Machine-learning estimates, not calculations

[ML-HSE06] zinc-blende ZnS, Cl on the S sublattice in the first coordination shell of the W_Zn substitutional defect: binding energy (positive if they attract) (between neutral defects) = 1.31 eV